Estimates, from a fitted model

For each compound: ML-estimated band gap [eV]; ML-estimated relative permittivity; ML-estimated Youngs modulus [GPa]
B0.2Bi1.8Sn2Se7 | 0.83, 44.2, 37.4
Mn1 Sb1 Te1 | 0.67, 24.1, 57
Bi4Mg7Se13 | 1.12, 36.0, 61
Gd2Zr1.96Ti0.04O7 | 4.71, 37.9, 221
Bi1 I5 Li2 | 1.72, 16.5, 21.4
Cd3 K2 O4 | 2.43, 11.3, 67
Hg4GeO6 | 2.32, 11.1, 56
Hg1 Na4 Se6 Si2 | 2.44, 10.1, 29.5
Ti0.87V0.13O2 | 2.47, 66, 230
Rb1 S6 Sc1 Se2 | 1.96, 9.5, 25.0
ZnTe1.99Se0.01MoO7 | 3.37, 17.2, 71
CsIn0.25La0.75ZnTe3 | 1.90, 11.0, 27.8
Li0.32Sb2Se2.25O0.75 | 1.14, 63, 39.8
KCuBr2.85Cl0.15 | 1.64, 7.8, 18.9
orthorhombic CsCeMnSe2.85Te0.15 (Cmcm, No. 63) | 1.79, 10.6, 32.4
B1 Li1 Mg1 O3 | 7.11, 8.7, 140
Al1.1Ga0.9O3 | 6.41, 11.4, 334
Mg3 O20 Si2 Sr12 W3 | 1.92, 12.0, 151
orthorhombic Pt3 Se8 V2 (Pbam, No. 55) | 0.62, 15.5, 45.9
Bi2Te1.8SO0.2 | 0.32, 97, 48.5
Cs9Bi13S24 | 1.31, 42.3, 35.1
Cd1 Se4 Te1 Zn1 | 1.71, 17.1, 43.4
Mg2Si0.7Ge0.3S4 | 3.65, 9.2, 79
Sr2.99Ba0.01GeSb2Se8 | 1.08, 24.1, 45.6